Estimated by a model fitted to DFT

Task: estimate the ML-predicted HSE06 result for substitutional Y on the Zr sublattice beside Cd in place of one Zr atom in baddeleyite (ZrO2).
Answer: binding energy at E_F = mid-gap -0.26 eV

Task: estimate the ML-estimated HSE06 result for the Li_i-N_i complex in monoclinic HfO2 (P21/c).
Answer: binding energy of the -2 complex 1.29 eV

Task: estimate the ML-estimated HSE06 result for the Be_Al-Ti_Al complex in sapphire (Al2O3).
Answer: binding energy with pair and constituents neutral 3.66 eV

Task: estimate the ML-estimated HSE06 result for O on Si's site next to Se on O's site in sinoite (Si2N2O).
Answer: binding energy (positive if they attract) (O_Si(+1) + Se_O(0) → O_Si–Se_O(+1)) 2.47 eV

Task: estimate the ML-HSE06 result for Sn on C's site next to Zn on C's site in diamond.
Answer: complex binding energy, Sn_C(0) + Zn_C(-2) → Sn_C–Zn_C(-2) -1.1 eV

Q: What does ML-predicted HSE06 give for a complex of the C_N substitutional defect and the Y-on-Ga substitution at nearest-neighbour separation in wurtzite GaN?
A: The pair binding energy (C_N(0) + Y_Ga(0) → C_N–Y_Ga(0)) is 0.18 eV.

Task: estimate the surrogate HSE06 result for the nearest-neighbour pair of the C-on-O substitution and the Mg-on-La substitution in hexagonal La2O3.
Answer: binding energy, neutral complex from neutral partners 3.2 eV

Task: estimate the surrogate HSE06 result for the Pt-on-Si substitution and Ti at a site normally held by Si on neighbouring sites in 4H-SiC.
Answer: binding energy (positive if they attract) (between neutral defects) 0.19 eV